{"compound": "CuH9C4SN6", "space_group": "R3", "system": "neutral H vacancy, H-rich", "method": "ML-DFT (r2SCAN)", "defect formation energy (no ionic relaxation) [eV]": 2.20}
{"compound": "dibismuth triselenide (Bi2Se3)", "space_group": "C2/m, #12", "system": "V_Bi⁰ defect, Bi-rich", "method": "ML-r2SCAN+rVV10", "defect formation energy (no ionic relaxation) [eV]": 3.46}
{"compound": "nickel(II) molybdate (NiMoO4)", "space_group": "C2/m, #12", "system": "V_Ni⁰ defect, Ni-rich", "method": "ML-DFT (r2SCAN)", "defect formation energy (no ionic relaxation) [eV]": 5.9}
{"compound": "niobium tantalum selenide NbTaSe", "space_group": "P213, #198", "system": "V_Ta⁰ defect, Ta-rich", "method": "ML-DFT (r2SCAN)", "defect formation energy (no ionic relaxation) [eV]": 2.09}
{"compound": "Si37C14N3", "space_group": "I4, #79", "system": "V_Si⁰ defect, Si-rich", "method": "ML-DFT (r2SCAN)", "defect formation energy (no ionic relaxation) [eV]": 2.99}
{"compound": "ZrPdIn2 intermetallic", "space_group": "Cmcm, #63", "system": "V_Zr⁰ defect, Zr-rich", "method": "ML-DFT (r2SCAN)", "defect formation energy (no ionic relaxation) [eV]": 1.90}
{"compound": "lanthanum rhodium silicide LaRhSi", "space_group": "P213, #198", "system": "V_Rh⁰ defect, Rh-rich", "method": "ML-DFT (r2SCAN)", "defect formation energy (no ionic relaxation) [eV]": 2.92}
{"compound": "Sc4ZrCu2Al intermetallic", "space_group": "R-3m, #166", "system": "V_Cu⁰ defect, Cu-rich", "method": "ML-DFT (r2SCAN)", "defect formation energy (no ionic relaxation) [eV]": 1.27}
{"compound": "gallium orthovanadate (GaVO4)", "space_group": "P-1, #2", "system": "v_O⁰ defect, O-rich", "method": "ML-DFT (r2SCAN)", "defect formation energy (no ionic relaxation) [eV]": 5.2}
{"compound": "Cr2Sb", "space_group": "P4/nmm", "system": "neutral Cr vacancy, Cr-rich", "method": "ML-DFT (r2SCAN)", "defect formation energy (no ionic relaxation) [eV]": 0.61}
{"compound": "manganese indium nitride Mn2InN", "space_group": "Cmcm, #63", "system": "V_N⁰ defect, N-rich", "method": "ML-DFT (r2SCAN)", "defect formation energy (no ionic relaxation) [eV]": 2.02}
{"compound": "Li3Ce2Y3Ni7Sn3", "space_group": "Pmmm, #47", "system": "V_Sn⁰ defect, Sn-rich", "method": "ML-DFT (r2SCAN)", "defect formation energy (no ionic relaxation) [eV]": 3.19}
{"compound": "CuBi2 intermetallic", "space_group": "Pnma, #62", "system": "V_Bi⁰ defect, Bi-rich", "method": "ML-DFT (r2SCAN)", "defect formation energy (no ionic relaxation) [eV]": 1.07}
{"compound": "scandium cobalt germanide ScCo6Ge6", "space_group": "P63/mmc, #194", "system": "V_Sc⁰ defect, Sc-rich", "method": "ML-DFT (r2SCAN)", "defect formation energy (no ionic relaxation) [eV]": 3.11}
{"compound": "lithium strontium neptunium oxide LiSr3NpO6", "space_group": "R-3c, #167", "system": "V_Sr⁰ defect, Sr-rich", "method": "ML-DFT (r2SCAN)", "defect formation energy (no ionic relaxation) [eV]": 7.9}
{"compound": "ferrous telluride (FeTe)", "space_group": "P4/nmm, #129", "system": "V_Fe⁰ defect, Fe-rich", "method": "ML-r2SCAN+rVV10", "defect formation energy (no ionic relaxation) [eV]": 0.68}
{"compound": "B8As7P", "space_group": "F-43m, #216", "system": "V_B⁰ defect, B-rich", "method": "ML-r2SCAN+rVV10", "defect formation energy (no ionic relaxation) [eV]": 3.24}
{"compound": "chromium nickel germanide CrNiGe", "space_group": "Pnma, #62", "system": "V_Ni⁰ defect, Ni-rich", "method": "ML-DFT (r2SCAN)", "defect formation energy (no ionic relaxation) [eV]": 1.09}
{"compound": "Ca3PtIrO6", "space_group": "C2/c", "system": "neutral Ca vacancy, Ca-rich", "method": "ML-DFT (r2SCAN)", "defect formation energy (no ionic relaxation) [eV]": 6.9}
{"compound": "CaMg2Zn intermetallic", "space_group": "Cmcm, #63", "system": "V_Zn⁰ defect, Zn-rich", "method": "ML-DFT (r2SCAN)", "defect formation energy (no ionic relaxation) [eV]": 1.09}
{"compound": "lanthanum cobaltate (LaCoO3)", "space_group": "Pnma, #62", "system": "V_Co⁰ defect, Co-rich", "method": "ML-DFT (r2SCAN)", "defect formation energy (no ionic relaxation) [eV]": 4.99}
{"compound": "AlCu2 intermetallic", "space_group": "I4/mcm, #140", "system": "V_Al⁰ defect, Al-rich", "method": "ML-DFT (r2SCAN)", "defect formation energy (no ionic relaxation) [eV]": 1.69}
{"compound": "Ta2Fe intermetallic", "space_group": "I4/mcm, #140", "system": "V_Ta⁰ defect, Ta-rich", "method": "ML-DFT (r2SCAN)", "defect formation energy (no ionic relaxation) [eV]": 4.13}
{"compound": "cobalt indium sulfide CoIn2S4", "space_group": "I-4, #82", "system": "V_Co⁰ defect, Co-rich", "method": "ML-DFT (r2SCAN)", "defect formation energy (no ionic relaxation) [eV]": 3.31}
{"compound": "BaNb(VO4)2", "space_group": "C2/m", "system": "neutral Ba vacancy, Ba-rich", "method": "ML-DFT (r2SCAN)", "defect formation energy (no ionic relaxation) [eV]": 6.7}
{"compound": "MgNi5Sn intermetallic", "space_group": "P63/mmc, #194", "system": "V_Mg⁰ defect, Mg-rich", "method": "ML-DFT (r2SCAN)", "defect formation energy (no ionic relaxation) [eV]": 2.60}
{"compound": "gadolinium tantalum sulfide GdTa7S19", "space_group": "P-6c2, #188", "system": "V_S⁰ defect, S-rich", "method": "ML-DFT (r2SCAN)", "defect formation energy (no ionic relaxation) [eV]": 2.08}
{"compound": "tungsten ruthenium silicide WRu6Si", "space_group": "P-6m2, #187", "system": "V_Si⁰ defect, Si-rich", "method": "ML-DFT (r2SCAN)", "defect formation energy (no ionic relaxation) [eV]": 3.39}
{"compound": "BaNi2P2", "space_group": "I4/mmm", "system": "neutral Ni vacancy, Ni-rich", "method": "ML-DFT (r2SCAN)", "defect formation energy (no ionic relaxation) [eV]": 1.40}
{"compound": "Dy3Sb5O12", "space_group": "I-43m", "system": "neutral Dy vacancy, Dy-rich", "method": "ML-DFT (r2SCAN)", "defect formation energy (no ionic relaxation) [eV]": 15.7}
{"compound": "Sr3Sc(CO3)F7", "space_group": "Cmcm, #63", "system": "V_O⁰ defect, O-rich", "method": "ML-DFT (r2SCAN)", "defect formation energy (no ionic relaxation) [eV]": 5.5}
{"compound": "Ca(PF6)F", "space_group": "P-1, #2", "system": "V_P⁰ defect, P-rich", "method": "ML-DFT (r2SCAN)", "defect formation energy (no ionic relaxation) [eV]": 20.4}